# Predictions of a model fitted to DFT (not simulated directly)

- Sr2Pt3Ga4Sn in P-4m2: ML-DFT-r2SCAN imaginary part of the interband dielectric function at 0.75 eV 44.7
- Pd6Zn5 in Immm: ML-DFT-r2SCAN imaginary part of the interband dielectric function at 0.75 eV 39.9
- ScLa in Pm-3m: ML-DFT-r2SCAN imaginary part of the interband dielectric function at 0.75 eV 43.3
- Dy2SrIr2 in Immm: ML-DFT-r2SCAN imaginary part of the interband dielectric function at 0.75 eV 32.5
- WZr9Ga2 in P4/mmm: ML-DFT-r2SCAN imaginary part of the interband dielectric function at 0.75 eV 69
- SrIn5Zn2 in Immm: ML-DFT-r2SCAN imaginary part of the interband dielectric function at 0.75 eV 74
- BaSrCrAsPt6 in Pnma: ML-DFT-r2SCAN imaginary part of the interband dielectric function at 0.75 eV 36.5
- La2PtAu in Fm-3m: ML-DFT-r2SCAN imaginary part of the interband dielectric function at 0.75 eV 14.8
- Ti3SC4 in Pm-3m: ML-DFT-r2SCAN imaginary part of the interband dielectric function at 0.75 eV 33.7
- BaZn2Ge in R-3m: ML-DFT-r2SCAN imaginary part of the interband dielectric function at 0.75 eV 20.1
- Hf2PdGa2 in P-3: ML-DFT-r2SCAN imaginary part of the interband dielectric function at 0.75 eV 37.7
- SrCaLa2Ru in P4/mmm: ML-DFT-r2SCAN imaginary part of the interband dielectric function at 0.75 eV 40.1
- BaPdN in P42/mmc: ML-DFT-r2SCAN imaginary part of the interband dielectric function at 0.75 eV 7.4
- La3Sn2Zn in Cmmm: ML-DFT-r2SCAN imaginary part of the interband dielectric function at 0.75 eV 34.3
- LaMgAu4Ga2 in R-3m: ML-DFT-r2SCAN imaginary part of the interband dielectric function at 0.75 eV 64
- La2AlSb4 in P-4m2: ML-r2SCAN+rVV10 imaginary part of the interband dielectric function at 0.75 eV 17.7
- CaNiSb2 in P4/nmm: ML-DFT-r2SCAN imaginary part of the interband dielectric function at 0.75 eV 43.6
- Al4Sn9Ge8Pt3 in Pmm2: ML-DFT-r2SCAN imaginary part of the interband dielectric function at 0.75 eV 21.6
- La2NiPdN in P4/mmm: ML-DFT-r2SCAN imaginary part of the interband dielectric function at 0.75 eV 19.6
- Y2MgAg in P4/mmm: ML-DFT-r2SCAN imaginary part of the interband dielectric function at 0.75 eV 36.7
- Ba2Mg4Ge3Si in P-4m2: ML-DFT-r2SCAN imaginary part of the interband dielectric function at 0.75 eV 10.7
- Sr6Ga9Co2Ni4Pd3 in P-3m1: ML-DFT-r2SCAN imaginary part of the interband dielectric function at 0.75 eV 43.7
- Y2PtCo3Zn4 in P-4m2: ML-DFT-r2SCAN imaginary part of the interband dielectric function at 0.75 eV 54
- W5RhIr6 in Immm: ML-DFT-r2SCAN imaginary part of the interband dielectric function at 0.75 eV 73
- Ba3V2Zn2 in Pnma: ML-DFT-r2SCAN imaginary part of the interband dielectric function at 0.75 eV 37.1
- Ti6NiAl2 in P-62m: ML-DFT-r2SCAN imaginary part of the interband dielectric function at 0.75 eV 36.7
- ZrAgAl2 in P4/mmm: ML-DFT-r2SCAN imaginary part of the interband dielectric function at 0.75 eV 23.5
- Ba4RhBi in C2/c: ML-DFT-r2SCAN imaginary part of the interband dielectric function at 0.75 eV 18.0
- CeAuAsO in P4/nmm: ML-DFT-r2SCAN imaginary part of the interband dielectric function at 0.75 eV 19.6
- OSrGa2Al2 in P4mm: ML-DFT-r2SCAN imaginary part of the interband dielectric function at 0.75 eV 10.2
- NdMg in P4/mmm: ML-DFT-r2SCAN imaginary part of the interband dielectric function at 0.75 eV 30.0
- Hf4GaC2Te in P-6m2: ML-DFT-r2SCAN imaginary part of the interband dielectric function at 0.75 eV 36.0